Estimated by a model fitted to DFT

hexagonal lanthanum oxide, oxygen-site nitrogen adjacent to lanthanum-site beryllium by surrogate hybrid DFT (HSE06) -> binding energy (isolated defects minus complex) for Be(La)^× + N(O)^•••• ⇌ (Be(La)-N(O))^•••• 2.79 eV
zinc-blende boron nitride, boron-site strontium adjacent to nitrogen-site selenium by surrogate hybrid DFT (HSE06) (remark: shallow levels aren't counted) -> trap level Et − Ev (1+/0) 1.41 eV